Estimated by a model fitted to DFT

Q: What does surrogate r2SCAN+rVV10 give for KHoS2 (0001) (R-3m) deposited on RuGe (100) (P213)?
A: The work of separation is 0.39 J/m².

Task: estimate the surrogate r2SCAN+rVV10 result for Nb3Ge (110) (Pm-3n) deposited on MoP (10-11) (P-6m2).
Answer: work of separation 4.19 J/m²

Q: What does surrogate r2SCAN+rVV10 give for ZrNi3 (0001) (P63/mmc) deposited on Cu3Au (111) (Pm-3m)?
A: The work of separation is 3.9 J/m².

Q: What does surrogate r2SCAN+rVV10 give for WC (10-10) (P-6m2) deposited on TiSi2 (111) (Fddd)?
A: The work of separation is 2.99 J/m².

Q: What does surrogate r2SCAN+rVV10 give for Fm-3m Xe(110) on P-4m2 AlInAs2(001) [zincblende (100)]?
A: The work of separation is 0.17 J/m².

Q: What does surrogate r2SCAN+rVV10 give for P-1 Nb2Se9(010) on Fm-3m MgO(100)?
A: The work of separation is 0.37 J/m².

Q: What does surrogate r2SCAN+rVV10 give for a film of Au (111) on andalusite-structured Al2SiO5 (101) (remark: this method failed a lab check: a work of adhesion's change between two substrates)?
A: The work of separation is 0.45 J/m².

Q: What does surrogate r2SCAN+rVV10 give for P63mc ZnO(11-20) on I-4 ZnGa2Se4(100)?
A: The work of separation is 0.42 J/m².

Q: What does surrogate r2SCAN+rVV10 give for Ca4Bi2O (001) (I4/mmm) deposited on K2S3 (010) (Cmc21)?
A: The work of separation is 0.5 J/m².

Q: What does surrogate r2SCAN+rVV10 give for ThTe (110) (Pm-3m) deposited on SrMg2As2 (0001) (P-3m1) (remark: this method failed a lab check: work of separation)?
A: The work of separation is 1.08 J/m².

Q: What does surrogate r2SCAN+rVV10 give for F-43m YPtSb(100) on I4/mmm Ca4P2O(001)?
A: The work of separation is 1.74 J/m².

Task: estimate the surrogate r2SCAN+rVV10 result for Nb5Te4 (110) (I4/m) deposited on Re (10-10) (P63/mmc).
Answer: work of separation 2.19 J/m²

Task: estimate the surrogate r2SCAN+rVV10 result for WC (10-11) (P-6m2) deposited on TiO2 (101) (I41/amd) (remark: this method failed a lab check: work of separation).
Answer: work of separation 2.15 J/m²

Q: What does surrogate r2SCAN+rVV10 give for C (0001) (P63/mmc) deposited on FeRh (100) (Pm-3m)?
A: The work of separation is 1.36 J/m².

Task: estimate the surrogate r2SCAN+rVV10 result for Pnna BiNbO4(100) on P63mc ZnO(11-20).
Answer: work of separation 1.45 J/m²

Q: What does surrogate r2SCAN+rVV10 give for P6/mmm ZrB2(11-20) on I-42m Cu2CdSnS4(001) (remark: this method failed a lab check: work of separation)?
A: The work of separation is 2.13 J/m².